## triclinic C6H12BO4N2Br [P1]
ML-r²SCAN+rVV10 shifted to the HSE06 gap results
zero-frequency electronic refractive index: 1.65

## orthorhombic Ta7Zn7SiIr8Au [Cmcm]
ML-r2SCAN results
reflectance at 650 nm: 53.7 %

## monoclinic Rb2MgUSe4 [P2/m]
ML-r²SCAN+rVV10 results
DOS effective mass m_d* of the conduction band: 4.4 m₀

## tetragonal CoAg [P4/mmm]
ML-r2SCAN results
K/μ: 2.88

## Sc2AuAg [Fm-3m]
ML-r2SCAN results
imaginary part of the interband dielectric function at 2 eV: 5.33

## Ag2Ni3(P2O7)2 [P-1]
ML-r²SCAN+U and HSE06 results
electronic polarizability: 25.7 Å³ per formula unit

## cubic ScFe3Bi6Pd3 [F-43m]
ML-r2SCAN results
specific heat c_v at 298 K: 0.176 kJ/(kg K)

## monoclinic TeAs3S2 [C2/m]
ML-r²SCAN+rVV10 and r²SCAN results
hole Fröhlich parameter α_h: 0.42